Within ML-DFT (r2SCAN), an isolated Al impurity in Nb (space group #194) is found to have an E<sub>sol</sub> relative to the pure solute element of -0.86 eV.